Estimated by a model fitted to DFT

ML-r²SCAN+rVV10 run on Cmce LaOS(111) on Fm-3m CdO(100) finished: W_sep = 0.79 J/m2
ML-r²SCAN+rVV10 run on Fm-3m NiSi2(110) on Pm-3m YbHg(110) finished: W_sep = 2.42 J/m2
ML-r²SCAN+rVV10 run on Fd-3m MgAl2O4(111) on R-3 CrCl3(0001) finished: W_sep = 0.41 J/m2
ML-r²SCAN+rVV10 run on P3_121 AlPO4(10-10) on R-3c InBO3(10-11) finished: W_sep = 1.79 J/m2
ML-r²SCAN+rVV10 run on P6/mmm AlB2(0001) on Cmcm ZrGe2(010) finished: W_sep = 3.27 J/m2
ML-r²SCAN+rVV10 run on R-3m PdCoO2(01-12) on Im-3m Li(110) finished: W_sep = 2.64 J/m2
ML-r²SCAN+rVV10 run on Im-3m Ta(100) on I4/mmm VNi3(001) finished: W_sep = 4.77 J/m2
ML-r²SCAN+rVV10 run on I4/mmm WSi2(001) on Fd-3m TiW(100) [bcc (100)] finished: W_sep = 5.38 J/m2
ML-r²SCAN+rVV10 run on Cmcm TiSi2(010) on P4_2/mnm Bi2MgO6(100) (remark: this method failed a lab check: work of separation) finished: W_sep = 4.61 J/m2
ML-r²SCAN+rVV10 run on I4_1/amd Mo2N(101) on P-6m2 NbN(10-10) finished: W_sep = 3.43 J/m2
ML-r²SCAN+rVV10 run on Fd-3m LuRh2(111) on I4/mmm TiAl3(001) finished: W_sep = 4.57 J/m2
ML-r²SCAN+rVV10 run on Pa-3 PdSb2(111) on I4/mmm MoSi2(001) finished: W_sep = 2.57 J/m2
ML-r²SCAN+rVV10 run on P-3m1 BaMg2Bi2(0001) on F-43m InP(111)A finished: W_sep = 1.02 J/m2
ML-r²SCAN+rVV10 run on Pmc2_1 ScAlN2(110) [wurtzite (10-10)] on P4/nmm LaOCl(001) finished: W_sep = 0.49 J/m2
ML-r²SCAN+rVV10 run on C222_1 Y3TaO7(010) on F-43m BN(100) finished: W_sep = 2.8 J/m2
ML-r²SCAN+rVV10 run on R-3c Ga2O3(01-12) on C2/c LuNbO4(010) finished: W_sep = 1.89 J/m2
ML-r²SCAN+rVV10 run on R-3m NaLuS2(0001) on P2_12_12_1 Rb2S5(001) finished: W_sep = 0.49 J/m2
ML-r²SCAN+rVV10 run on Im-3m W(100) on P6/mmm La10Si8O3(10-10) finished: W_sep = 3.85 J/m2
ML-r²SCAN+rVV10 run on Fd-3m TiW(110) [bcc (110)] on C2/m AlNbO4(001) (remark: this method failed a lab check: work of separation) finished: W_sep = 1.68 J/m2
ML-r²SCAN+rVV10 run on P6_3/mcm Ti5Si3(10-11) on Fm-3m Pd(110) finished: W_sep = 4.99 J/m2
ML-r²SCAN+rVV10 run on Pnma MoGe2(001) on I4/mmm VNi3(101) finished: W_sep = 4.49 J/m2
ML-r²SCAN+rVV10 run on Re(0001) on MgB-ended MgB2(10−14) (aluminium diboride structure) (remark: this method has passed no lab check, and failed one on pairs that react) finished: W_sep = 3.34 J/m2
ML-r²SCAN+rVV10 run on Fm-3m Na2O(110) on Ia-3 La2O3(110) finished: W_sep = 1.67 J/m2
ML-r²SCAN+rVV10 run on C2/c LiTa3O8(110) on R-3m RbErS2(10-14) finished: W_sep = 0.5 J/m2